Estimated by a model fitted to DFT

Formula	Symmetry	System	Theory	Remark	Result
ferroelectric orthorhombic hafnium(IV) oxide	-	Hf-site Li adjacent to a missing O atom (Li_Hf–v_O)	ML-predicted HSE06	shallow levels aren't counted	(-1/-2) level relative to the valence band maximum 4.77 eV
3C-carborundum	F-43m	C-site Bi adjacent to a Cu interstitial defect (Bi_C–Cu_i)	surrogate HSE06	shallow levels aren't counted	(+2/+1) level relative to the valence band maximum 1.62 eV
α-aluminum(III) oxide	-	Al-site Ta adjacent to the O self-interstitial (Ta_Al–O_i)	ML-estimated HSE06	shallow levels aren't counted	(0/-1) level relative to the valence band maximum 5.89 eV